Estimates, from a fitted model

For each compound: ML-estimated formation energy [eV atom⁻¹]; ML-estimated characteristic Debye temperature [K]; ML-estimated highest phonon frequency [cm^-1]; ML-estimated total thermal conductivity [W/m·K]; ML-estimated volume per atom [Å³]
ZnMoF7 -2.6, 298, 710, 2.0, 13.5
CaSb3 -0.51, 198, 180, 10, 29
cobaltic oxide -1.3, 619, 670, 17, 9.0
Al3Gd -0.45, 358, 320, 26, 19.8
Ag3Al7 -0.06, 348, 300, 78, 16.9
RuRb2O3 -1.5, 234, 700, 1.7, 18.4
monosilane 0.03, 221, 2500, 6.9, 13.8
AuGa2Li -0.38, 235, 310, 38, 15.7
Al4Ge3O12 -2.8, 625, 990, 8, 11.4
H2N5 0.37, 267, 3500, 3.1, 10.5
Pb3Mg5 -0.14, 216, 210, 4.9, 26
Hf6C5 -1.1, 482, 640, 35, 13.4
Rh6Mo2O15 -1.3, 458, 780, 7.1, 10.6
Co4Al3 -0.41, 535, 400, 22, 12.0
KPd3 -0.05, 235, 230, 33, 18.4
W3Ag2K6O13 -2.0, 222, 930, 1.0, 17.5
CaCO2 -2.3, 410, 1500, 5.4, 13.6
sulfur monoxide (F-43m) -0.8, 205, 930, 5.7, 20
YYbO2F2 -4.2, 422, 590, 3.6, 12.8
Bi2Ni -0.02, 158, 180, 18, 23
Ba2Cl2O (Ibam) -2.9, 195, 340, 1.2, 28
PbMoSe4 (Pnma) -0.38, 150, 340, 1.1, 26
EuK3P3I2Cl18 -1.3, 143, 480, 0.75, 30
Cs2Ge2O3 -1.6, 216, 760, 1.5, 24
WCaSeO5 -2.1, 282, 930, 1.9, 14.7
PdTl2F4 -1.7, 156, 480, 1.0, 19.1
diphosphorus trisulfide -0.25, 226, 560, 2.9, 23
CdK3H5 -0.24, 267, 1200, 2.1, 19.1
BaSe4O13 (C2/c) -1.1, 255, 1000, 1.6, 15.1
ZnHoO -2.1, 357, 430, 19, 15.5
Cu6Fe4Ge3TeS12 -0.47, 310, 390, 2.3, 19.1
TmOF -4.2, 401, 540, 5.4, 12.7